{"formula": "Hf₇AlZn₁₆O₃₂", "sg": "Pm", "xc": "ML-PBE0", "net magnetic moment [μB/atom]": 0.002}
{"formula": "Ta6Ni7Pd14", "sg": "C2/m", "xc": "ML-DFT-r2SCAN", "colour CIELAB (L*)": 80.3}